Estimates for ideal, clean interfaces

Formula	Method	Remark	Work of separation [J/m2]
BaSnO₃(100) with a SiTe₂(011̄1) overlayer	estimated r2SCAN+rVV10	this method failed a lab check: work of separation	0.46
ZrH₂(101) with a TaS₃(102̄) overlayer	estimated r2SCAN+rVV10	-	1.16
Pnma HfSi(001) on I4/mcm W5Si3(110)	estimated r2SCAN+rVV10	-	3.66
BiGaO₃(010) with a monoclinic Ga₂O₃(100) overlayer	estimated r2SCAN+rVV10	-	0.33
IrF₃(0001) with a c-BN(111)A overlayer	estimated r2SCAN+rVV10	-	3.36
ε-GaSe(0001) with an AlF₃(101̄1) overlayer	estimated r2SCAN+rVV10	-	0.2
Rb₂S₃(010) with a LaMg₃(110) overlayer	estimated r2SCAN+rVV10	this method failed a lab check: work of separation	2.4
Pm-3m TiTc(110) on I-42d CdSnAs2(110)	estimated r2SCAN+rVV10	this method failed a lab check: work of separation	2.77
PrCd(111) with a SrPd₂(111) overlayer	estimated r2SCAN+rVV10	-	2.56
Bi(011̄2) with a Cu₁₅Si₄(110) overlayer	estimated r2SCAN+rVV10	-	1.63
MoSe₂(0001) with a Nb(100) overlayer	estimated r2SCAN+rVV10	this method failed a lab check: work of separation	1.83
P42/nmc Nb4O5(201) on Fm-3m Na2O(111)	estimated r2SCAN+rVV10	this method failed a lab check: work of separation	0.89
Ta₂N(0001) with an YRh₂(111) overlayer	estimated r2SCAN+rVV10	-	4.19
Ba₂ZnBi₂(110) with a NiGe(101) overlayer	estimated r2SCAN+rVV10	this method failed a lab check: work of separation	1.32
I4/mcm Ta2Si(101) on I-42d AgAlS2(110)	estimated r2SCAN+rVV10	this method failed a lab check: work of separation	1.94
LaTe(100) with an Al(111) overlayer	estimated r2SCAN+rVV10	-	1.11
P63/mmc WS2(0001) on F-43m CdS(100)	estimated r2SCAN+rVV10	-	0.29
fcc Co(111) with a HfB₂(101̄1) overlayer	estimated r2SCAN+rVV10	-	4.26
SrNbO₃(010) with a HfIr₃(100) overlayer	estimated r2SCAN+rVV10	-	3.79
P6222 NbSi2(0001) on P63/mmc MnTe(0001)	estimated r2SCAN+rVV10	this method failed a lab check: work of separation	1.17
I4/mmm MoSi2(101) on Fm-3m Ag(100)	estimated r2SCAN+rVV10	-	2.38
PtGeSe(010) with a Sr₂Nb₅O₉(001) overlayer	estimated r2SCAN+rVV10	this method failed a lab check: work of separation	1.54
Cu₂ZnGeS₄(001) with a SrBi₂Ta₂O₉(100) overlayer	estimated r2SCAN+rVV10	-	0.65
Pm-3m NiAl(110) on I4/mcm W2B(211)	estimated r2SCAN+rVV10	-	4.33